Surrogate-model predictions

ML-estimated r2SCAN predicts that interstitial Ca carrying total charge +2 in tetragonal ZrO2 has a migration barrier of 1.68 eV.
ML-estimated r2SCAN predicts that the +3 state of mobile interstitial Lu in Si (Fd-3m) (diamond-cubic) has a diffusion barrier of 1.42 eV.
ML-estimated HSE06 gives one Na atom in place of a host Ca atom adjacent to the Ag_Ca substitutional defect in fluorite CaF2 a Fermi-level-dependent binding energy at mid-gap of -0.23 eV.
ML-HSE06 predicts that a complex of a single Si atom replacing Hf and Se substituting for O at nearest-neighbour separation in HfZrO4 (Pc) (an ordered alloy) (remark: shallow levels aren't counted) has a thermodynamic charge transition level (0/-1) from the valence band of 5.39 eV.
ML-predicted HSE06 gives a complex of a Fe_Si substitution and a V_Si vacancy in Si2N2O (Cmc21) a binding energy (positive if they attract) (Fe_Si(-1) + v_Si(+1) → Fe_Si–v_Si(0)) of 1.55 eV.
estimated HSE06 gives a beryllium atom occupying a silicon site paired with a Sn_Si substitution in SiGe, ordered as zinc blende (the real alloy is random) a binding energy (attraction positive) for Be_Si(-2) + Sn_Si(0) → Be_Si–Sn_Si(-2) of 0.05 eV.
estimated HSE06 gives the nearest-neighbour configuration of substitutional Bi on the C site and substitutional P on the C site in 4H-SiC a pair binding energy at total charge +2 of -0.51 eV.
ML-estimated HSE06 predicts that a complex of antimony substituting for zinc and a beryllium interstitial in wurtzite ZnO (P63mc) (remark: shallow levels aren't counted) has a transition level above valence band (+2/+1) of 2.06 eV.
ML-predicted HSE06 predicts that La substituting for Zn next to a H atom at an interstitial site in zinc-blende ZnTe has a pair binding energy for a Fermi level at mid-gap of 0.59 eV.
surrogate HSE06 gives the O_S-F_i complex in bulk 2H-MoS2 a binding energy (positive if they attract) (Fermi level at mid-gap) of 0.34 eV.
surrogate HSE06 gives Ca on Si's site next to interstitial O in alpha-quartz SiO2 (P3221) (remark: shallow levels aren't counted) a -2/-4 charge-state transition energy above the VBM of 5.77 eV.
ML-estimated r2SCAN predicts that Te_C–V_C pair in the -1 charge state in C (diamond-cubic) has a kinetic barrier to long-range diffusion of 10.02 eV.
ML-estimated r2SCAN predicts that the 0 state of the Ge interstitial in orthorhombic YF3 has a migration energy of 0.76 eV.
ML-estimated HSE06 predicts that a nearest-neighbor pair of Se at a N site and As replacing a N atom in wurtzite GaN (remark: shallow levels aren't counted) has a transition level above valence band (+2/+1) of 0.29 eV.
ML-estimated HSE06 gives the Ba_Mg substitutional defect and the Na_i defect on neighbouring sites in MgO (Fm-3m) a binding energy for Ba_Mg(+1) + Na_i(+1) → Ba_Mg–Na_i(+2) of -0.21 eV.
ML-estimated DFT-r2SCAN gives vanadium hopping between interstitial positions in zinc-blende gallium antimonide (F-43m) (q=+1) a migration barrier of 0.77 eV.
ML-predicted HSE06 predicts that Br on the O site next to C replacing an O atom in rhombohedral LaAlO3 has a binding energy of the +7 complex of -0.27 eV.
ML-HSE06 predicts that a Ca_Al substitution next to a Fe atom occupying an Al site in wurtzite AlN (remark: shallow levels aren't counted) has a location of ε(-1/-2) above the valence band edge of 3.98 eV.
ML-predicted HSE06 predicts that a complex of the Ca_Ga substitutional defect and As at a site normally held by Ga at nearest-neighbour separation in zinc-blende GaAs (remark: shallow levels aren't counted) has a ε(0/-1) referenced to the valence band edge of 1.08 eV.
ML-predicted HSE06 predicts that a vacant Al site beside W on the Al site in α-Al2O3 has a binding energy for W_Al(+1) + v_Al(-3) → W_Al–v_Al(-2) of 1.7 eV.
surrogate HSE06 predicts that the nearest-neighbour configuration of substitutional Te on the O site and a single Cu interstitial in bixbyite In2O3 (Ia-3) has an association energy for Te_O(0) + Cu_i(+2) → Te_O–Cu_i(+2) of 0.39 eV.
ML-predicted HSE06 gives Ta on B's site next to interstitial K in hexagonal BN (remark: shallow levels aren't counted) a thermodynamic +3/+2 level above the valence band of 1.6 eV.
ML-HSE06 predicts that Hf on Be's site next to a vacancy of O in wurtzite BeO (remark: shallow levels aren't counted) has a transition level below conduction band (-2/-3) of 0.62 eV.
ML-estimated r2SCAN gives Au atom at an interstitial site in charge state 0 in HfSiO4 (zircon-type) a migration enthalpy of 0.27 eV.